Surrogate-model predictions

YAg (100) (Pm-3m) on top of Ge (111) (Fd-3m) by ML-estimated r2SCAN+rVV10 (remark: this method failed a lab check: work of separation) → work of separation 2.8 J/m²
film of La (111) on ReB2 (10−10) (rhenium diboride type) by ML-estimated r2SCAN+rVV10 (remark: this method has passed no lab check, and failed one on pairs that react) → work of separation 3.5 J/m²
Si (110) (Fd-3m) on top of RbSmSe2 (10-14) (R-3m) by ML-estimated r2SCAN+rVV10 → work of separation 0.8 J/m²
B6As (0001) (R-3m) on top of BaI2 (001) (Pnma) by ML-estimated r2SCAN+rVV10 → work of separation 0.7 J/m²
NbN (10-10) (P-6m2) on top of CuAlO2 (11-20) (R-3m) by ML-estimated r2SCAN+rVV10 (remark: this method failed a lab check: work of separation) → work of separation 1.1 J/m²
VN (100) (Fm-3m) on top of Nb3Pt (110) (Pm-3n) by ML-estimated r2SCAN+rVV10 → work of separation 3.8 J/m²
PtIn2 (111) (Fm-3m) on top of Nb4O5 (101) (P42/nmc) by ML-estimated r2SCAN+rVV10 → work of separation 1.7 J/m²
Rh (110) (Fm-3m) on top of KHgF3 (100) (Pm-3m) by ML-estimated r2SCAN+rVV10 (remark: this method failed a lab check: work of separation) → work of separation 2.3 J/m²
WC (10-10) (P-6m2) on top of AgScO2 (01-12) (R-3m) by ML-estimated r2SCAN+rVV10 (remark: this method failed a lab check: work of separation) → work of separation 1.3 J/m²
ZrN (100) (Fm-3m) on top of Li2AgSb (110) (F-43m) by ML-estimated r2SCAN+rVV10 (remark: this method failed a lab check: work of separation) → work of separation 1.2 J/m²
Mg (10-11) (P63/mmc) on top of Co2Al9 (011) (P21/c) by ML-estimated r2SCAN+rVV10 → work of separation 1.9 J/m²
Rh2P (111) (Fm-3m) on top of Hf3AlN (010) (Cmcm) by ML-estimated r2SCAN+rVV10 → work of separation 4.3 J/m²
Pnma SrSnO3(010) on Pm-3m KMgH3(100) by ML-estimated r2SCAN+rVV10 → work of separation 1.2 J/m²
Fm-3m Pt(100) on Fm-3m CrN(100) by ML-estimated r2SCAN+rVV10 (remark: this method failed a lab check: work of separation) → work of separation 2.5 J/m²
Bi2MgO6 (110) (P42/mnm) on top of C (110) (Fd-3m) by ML-estimated r2SCAN+rVV10 → work of separation 2.8 J/m²
SrIn2P2 (0001) (P63/mmc) on top of CaIn2P2 (0001) (P63/mmc) by ML-estimated r2SCAN+rVV10 → work of separation 2.8 J/m²
film of TiAl (101) on Pd2Si (10−11) (Fe2P type) by ML-estimated r2SCAN+rVV10 (remark: this method has passed no lab check, and failed one on pairs that react) → work of separation 3.2 J/m²
Mg (10-11) (P63/mmc) on top of Ta (100) (Im-3m) by ML-estimated r2SCAN+rVV10 → work of separation 2.4 J/m²
film of Re (0001) on YB-terminated YB2 (11−21) (aluminium diboride type) by ML-estimated r2SCAN+rVV10 (remark: this method has passed no lab check, and failed one on pairs that react) → work of separation 4.3 J/m²
R3m MoS2(0001) on R-3m B6As(01-12) by ML-estimated r2SCAN+rVV10 → work of separation 1.1 J/m²
Pm-3m NiAl(110) on Cmcm CrB(021) by ML-estimated r2SCAN+rVV10 → work of separation 4.4 J/m²
Pm-3m VTc(110) on Fm-3m PrH2(111) by ML-estimated r2SCAN+rVV10 → work of separation 2.5 J/m²
SrPd5 (10-10) (P6/mmm) on top of ZnO (10-10) (P63mc) by ML-estimated r2SCAN+rVV10 (remark: this method failed a lab check: work of separation) → work of separation 1.9 J/m²
TaGe2 (10-10) (P6222) on top of MgGeN2 (100) (Pna21) by ML-estimated r2SCAN+rVV10 (remark: this method failed a lab check: work of separation) → work of separation 2.6 J/m²